Surrogate-model predictions

## ThSe(100)/LaB6(111) interface
estimated r2SCAN+rVV10 results
work per unit area to separate the interface into two free surfaces: 1.52 J/m^2

## SrS2(112)/Sr3Sn2O7(100) interface
estimated r2SCAN+rVV10 results
work per unit area to separate the interface into two free surfaces: 0.77 J/m^2

## Pm-3m YPt3(110) on P6/mmm LaCu2(0001)
estimated r2SCAN+rVV10 results
work per unit area to separate the interface into two free surfaces: 3.78 J/m^2

## PtSn(10-10)/Pt3Si(10-1) interface
estimated r2SCAN+rVV10 results
work per unit area to separate the interface into two free surfaces: 2.64 J/m^2

## hexagonal Co(10-11)/tetragonal YSi2(101) interface
estimated r2SCAN+rVV10 results
work per unit area to separate the interface into two free surfaces: 3.7 J/m^2

## Cr(111)/Al(111) interface
estimated r2SCAN+rVV10 results
work per unit area to separate the interface into two free surfaces: 3.55 J/m^2

## Pm-3m PrB6(111) on Pbcn MgNb2O6(100)
estimated r2SCAN+rVV10 results
remark: this method failed a lab check: work of separation
work per unit area to separate the interface into two free surfaces: 0.98 J/m^2

## P63/mmc AlTi4N3(0001) on Fm-3m Rh2P(100)
estimated r2SCAN+rVV10 results
work per unit area to separate the interface into two free surfaces: 6.09 J/m^2

## Ni2Ge(100)/Cu2ZnGeS4(001) interface
estimated r2SCAN+rVV10 results
remark: this method failed a lab check: work of separation
work per unit area to separate the interface into two free surfaces: 1.56 J/m^2

## Pm-3m TbMg(111) on Fm-3m HfN(100)
estimated r2SCAN+rVV10 results
work per unit area to separate the interface into two free surfaces: 1.82 J/m^2

## TaO2(100)/monoclinic MoO2(010) interface
estimated r2SCAN+rVV10 results
work per unit area to separate the interface into two free surfaces: 3.05 J/m^2

## Rh(100)/Pd3B(001) interface
estimated r2SCAN+rVV10 results
work per unit area to separate the interface into two free surfaces: 3.92 J/m^2

## PrOCl(001)/tetragonal BaTiO3(100) interface
estimated r2SCAN+rVV10 results
work per unit area to separate the interface into two free surfaces: 0.68 J/m^2

## Ta5B6(010)/WP2(010) interface
estimated r2SCAN+rVV10 results
work per unit area to separate the interface into two free surfaces: 3.02 J/m^2

## LaSe(100)/Hf2Si(101) interface
estimated r2SCAN+rVV10 results
work per unit area to separate the interface into two free surfaces: 1.81 J/m^2

## hexagonal La(0001)/La2SiO5(10-1) interface
estimated r2SCAN+rVV10 results
remark: this method failed a lab check: work of separation
work per unit area to separate the interface into two free surfaces: 1.14 J/m^2

## Rh(110)/Sr3As4(010) interface
estimated r2SCAN+rVV10 results
remark: this method failed a lab check: work of separation
work per unit area to separate the interface into two free surfaces: 2.68 J/m^2

## MgAu(111)/SrTiO3(110) interface
estimated r2SCAN+rVV10 results
remark: this method failed a lab check: work of separation
work per unit area to separate the interface into two free surfaces: 1.13 J/m^2

## Zr(10-10)/InTe(100) interface
estimated r2SCAN+rVV10 results
work per unit area to separate the interface into two free surfaces: 2.42 J/m^2

## Ca(111) on a tetragonal zirconia-type HfO2(001) substrate
estimated r2SCAN+rVV10 results
remark: this method failed a lab check: a work of adhesion's change between two substrates
reversible work per unit area to separate the interface into two free surfaces: 1.5 J/m^2

## ScPt(110)/LaPt2(110) interface
estimated r2SCAN+rVV10 results
work per unit area to separate the interface into two free surfaces: 2.64 J/m^2

## Ca(111) on a WSi-ended W5Si3(110) substrate
estimated r2SCAN+rVV10 results
remark: this method has passed no lab check, and failed one on pairs that react
reversible work per unit area to separate the interface into two free surfaces: 2.49 J/m^2

## NiSb(10-10)/Ru7B3(10-10) interface
estimated r2SCAN+rVV10 results
work per unit area to separate the interface into two free surfaces: 2.58 J/m^2

## Pm-3m TmMg(110) on Pm-3m PrMg(100)
estimated r2SCAN+rVV10 results
work per unit area to separate the interface into two free surfaces: 1.71 J/m^2

## SiC2N4(110)/Rb2PtCl6(110) interface
estimated r2SCAN+rVV10 results
work per unit area to separate the interface into two free surfaces: 0.53 J/m^2

## P63/mmc Re(10-10) on Pnma GeSe(100)
estimated r2SCAN+rVV10 results
remark: this method failed a lab check: work of separation
work per unit area to separate the interface into two free surfaces: 2.53 J/m^2

## Pb(100)/Nb2AlC(0001) interface
estimated r2SCAN+rVV10 results
work per unit area to separate the interface into two free surfaces: 2.61 J/m^2

## Ta(110)/NaMgF3(001) interface
estimated r2SCAN+rVV10 results
remark: this method failed a lab check: work of separation
work per unit area to separate the interface into two free surfaces: 0.83 J/m^2

## Ni2Si(101)/Na3P(0001) interface
estimated r2SCAN+rVV10 results
remark: this method failed a lab check: work of separation
work per unit area to separate the interface into two free surfaces: 1.4 J/m^2

## Y3Ge4(001)/TlInSe2(100) interface
estimated r2SCAN+rVV10 results
remark: this method failed a lab check: work of separation
work per unit area to separate the interface into two free surfaces: 0.87 J/m^2

## Na(110)/BeS(100) interface
estimated r2SCAN+rVV10 results
remark: this method failed a lab check: work of separation
work per unit area to separate the interface into two free surfaces: 0.87 J/m^2

## PtGe2(110)/InAs(100) interface
estimated r2SCAN+rVV10 results
remark: this method failed a lab check: work of separation
work per unit area to separate the interface into two free surfaces: 1.52 J/m^2